film of ErSb on β-Ga2O3(-201) by ML-r2SCAN => interface energy -3.23 J/m²
film of Au5Sn on InAs(001) by ML-r2SCAN => interface energy 0.30 J/m²
film of Y2C on BP(110) by ML-r2SCAN => interface energy -0.31 J/m²
LaNi3 on ZnS(001) by ML-r2SCAN => interface energy -1.50 J/m²
film of YRh on InP(110) by ML-r2SCAN => interface energy -0.65 J/m²
VCoSi on 4H-SiC(0001) by ML-r2SCAN => interface energy 2.65 J/m²
film of YTe on Ge(111) by ML-r2SCAN => interface energy 0.01 J/m²
film of ScGe on ZnO(0001) by ML-r2SCAN => interface energy -5.43 J/m²
film of RhSn on ZnO(000-1) by ML-r2SCAN => interface energy 1.28 J/m²
film of Y2In on BeTe(110) by ML-r2SCAN => interface energy -1.04 J/m²
film of BaSi6 on InP(001) by ML-r2SCAN => interface energy -0.63 J/m²
film of ScIr on Ge(111) by ML-r2SCAN => interface energy 0.59 J/m²
film of OsO2 on InP(001) by ML-r2SCAN => interface energy -1.60 J/m²
film of Be5Au on ZnO(10-10) by ML-r2SCAN => interface energy -2.88 J/m²
film of Zr3Co on AlN(000-1) by ML-r2SCAN => interface energy 1.37 J/m²
film of Lu on InP(001) by ML-r2SCAN => interface energy -3.23 J/m²
Ag3Sn on AlGaN2(10-10) by ML-r2SCAN => interface energy 1.66 J/m²
CoSn2 on AlSb(110) by ML-r2SCAN => interface energy 0.62 J/m²
film of Hf3Ge2 on InGaP2(001) by ML-r2SCAN => interface energy 0.07 J/m²
film of Er5Si3 on In2AsP(110) by ML-r2SCAN => interface energy -1.09 J/m²
film of TiIr3 on GaN(000-1) by ML-r2SCAN => interface energy 1.59 J/m²
film of Pt2Sn3 on AlN(10-10) by ML-r2SCAN => interface energy 2.09 J/m²
film of Gd on 4H-SiC(0001) by ML-r2SCAN => interface energy 0.61 J/m²
film of Nb3Rh on GaAs(001) by ML-r2SCAN => interface energy 0.63 J/m²